Neural-network predictions for known or invented materials

Crystal & Functional & Remark & Valence band lineup (PbHfO3 measured from KTa0.5Nb0.5O3) [eV] \\
\hline
PbHfO3/KTa0.5Nb0.5O3 heterojunction, strained to Ba0.5Sr0.5Sn0.25Ge0.75O3 (001) & an ML model of a dielectric-dependent hybrid with spin–orbit coupling & this method failed a lab check & 1.02 \\